# Surrogate-model predictions for materials that may not exist

Crystal & Theory & Remark & DC dielectric constant \\
\hline
amorphous HfAlLaON (20.6 at.% Hf, 10.1 at.% Al, 8.2 at.% La, 45.8 at.% O and 15.3 at.% N) & ML-r2SCAN meta-GGA & a learned potential made the glass & 19.7 \\